Estimated by a model fitted to DFT

compound; theory; remark; result
tetragonal InPS4(100)/orthorhombic SiS2(100); estimated r2SCAN+rVV10; -; interface separation energy 0.27 J/m^2
Cmcm Hf3AlN(001) on Pnma SnSe(100); estimated r2SCAN+rVV10; this method failed a lab check: work of separation; interface separation energy 1.73 J/m^2
Fm-3m Cu(111) on P63/mmc V2GaC(0001); estimated r2SCAN+rVV10; -; interface separation energy 4.31 J/m^2
P4/mmm CuAu(001) on P63mc BeO(11-20); estimated r2SCAN+rVV10; this method failed a lab check: work of separation; interface separation energy 1.02 J/m^2
CoAl(110)/N-terminated ε-TaN-structured TaN(11−21); estimated r2SCAN+rVV10; this method has passed no lab check, and failed one on pairs that react; work of interfacial separation per unit area 3.04 J/m^2
cubic VTc(110)/TaN(10-10) [P-62m]; estimated r2SCAN+rVV10; -; interface separation energy 4.57 J/m^2
cubic Pd(100)/tetragonal CuAl2(101); estimated r2SCAN+rVV10; -; interface separation energy 4.37 J/m^2
hexagonal Pt2B(10-10)/tetragonal NbIr(110); estimated r2SCAN+rVV10; -; interface separation energy 4.61 J/m^2
Sr(111) on MoO2(100) (tugarinovite structure); estimated r2SCAN+rVV10; this method has passed no lab check, and failed one on pairs that react; work of interfacial separation per unit area 2.13 J/m^2
cubic Ac(111)/cubic VRh3(111); estimated r2SCAN+rVV10; -; interface separation energy 3.33 J/m^2
CuPd(110)/YTaO4(−111); estimated r2SCAN+rVV10; this method failed a lab check: a work of adhesion's change between two substrates; work of interfacial separation per unit area 0.96 J/m^2
P6/mmm SrPd5(10-10) on P6/mmm LaZn5(11-21); estimated r2SCAN+rVV10; -; interface separation energy 3.79 J/m^2
hexagonal TaB2(0001)/tetragonal Pt2Si(100); estimated r2SCAN+rVV10; -; interface separation energy 4.59 J/m^2
hexagonal BaAg5(10-10)/cubic Ni(111); estimated r2SCAN+rVV10; -; interface separation energy 2.33 J/m^2
cubic Al(110)/cubic SrPd2(100); estimated r2SCAN+rVV10; -; interface separation energy 2.94 J/m^2
orthorhombic CaSnO3(001)/hexagonal Sr3GaN3(10-11); estimated r2SCAN+rVV10; -; interface separation energy 1.18 J/m^2